| crystal | symmetry | system | theory | remark | result |
|---|---|---|---|---|---|
| tetragonal Zr5Rh4Pd | P4/mmm | (001) facet | ML-RPBE | - | WF 4.12 eV |
| La2Sn4Pd2PtRh | P4mm | - | ML-DFT-r2SCAN | - | predicted E_gap 0.00 eV |
| YMgCu4 | F-43m | - | ML-DFT-r2SCAN | - | bare plasma frequency ωpl 4.84 eV |
| orthorhombic Mg2SiS4 | Pnma | native Si interstitial | ML-r2SCAN with HSE06 band edges | further charges may be stable | (0/−1) level relative to the valence band maximum 2.91 eV |
| a-Hf0.8Sc0.2O1.9/AlGaAs2 | - | - | ML-r2SCAN with hybrid band edges | a learned potential made the glass; this method failed a lab check | electron tunneling barrier 1.35 eV |
| cubic Ni2O3 | Pm-3m | - | ML-DFT-r2SCAN | - | ΔHf -0.87 eV/atom |
| tetragonal GdAgTe2 | P-421m | (110) facet | ML-r2SCAN+rVV10 | - | IP 5.24 eV |
| tetragonal BNbCl6 | P42/nmc | - | ML-r2SCAN+rVV10 | - | ΔHf -1.35 eV/atom |
| β-Co | - | single silver impurity atom | ML-DFT-r2SCAN | - | solution energy relative to the elemental solute 1.72 eV |
| a-In2O3/GaSb | - | - | ML-r2SCAN with hybrid band edges | a learned potential made the glass; this method failed a lab check | electron tunneling barrier -1.02 eV |
| cubic PoTh7O16 | Fm-3m | - | ML-DFT-r2SCAN | - | static εr 27.7 |
| Zr4Ru5In | P4/mmm | - | ML-DFT-r2SCAN | - | bare plasma frequency ωpl 3.90 eV |